Neural-network predictions for materials that may not exist (not simulated directly)

Compound	Symmetry	Theory	Result
Ba2CaMn6	P6/mmm, No. 191	ML-r2SCAN	interband contribution to ε2 at 0.5 eV 35.6
trigonal GeO2 (10-10) with a Bi2O2Se (103) overlayer	-	ML-r2SCAN+rVV10	d_min (film–substrate) 1.75 angstrom